Surrogate-model predictions

formula & case & theory & result \\
\hline
4H-SiC & interstitial vanadium atom adjacent to arsenic substituting for silicon & ML-predicted HSE & binding energy (positive if they attract) (As_Si(+1) + vanadium_i(0) → As_Si–vanadium_i(+1)) 0.31 eV \\
β-Ga2O3 & one Fe atom in place of a host Ga atom next to Se substituting for O & surrogate HSE06 & binding energy (positive if they attract) (Fe_Ga(0) + Se_O(+2) → Fe_Ga–Se_O(+2)) 0.19 eV \\